Estimated by a model fitted to DFT

V3Sb(110) grown on Pd(111)
functional: ML-r2SCAN+rVV10
ideal work of separation: 5.2 J m⁻²

P4132 Ta3Al2C(100) on Pm-3n Nb3Pt(100)
functional: ML-r2SCAN+rVV10
ideal work of separation: 4.8 J m⁻²

SrCl2(111) grown on ZnTe(111)A
functional: ML-r2SCAN+rVV10
ideal work of separation: 0.5 J m⁻²

Fe(100) grown on Pt2Si(112)
functional: ML-r2SCAN+rVV10
ideal work of separation: 3.8 J m⁻²

Ga(010) bonded to ZrO2(101) (tetragonal zirconia structure)
functional: ML-r2SCAN+rVV10
remark: this method failed a lab check: a work of adhesion's change between two substrates
ideal work of separation: 0.6 J m⁻²

BaMoO3(110) grown on Bi2Ir2O7(110)
functional: ML-r2SCAN+rVV10
ideal work of separation: 1.8 J m⁻²

Ti2AlC(0001) grown on NaCl(100)
functional: ML-r2SCAN+rVV10
remark: this method failed a lab check: work of separation
ideal work of separation: 0.6 J m⁻²

TiB2(10-12) grown on Ti5Si4(101)
functional: ML-r2SCAN+rVV10
ideal work of separation: 4 J m⁻²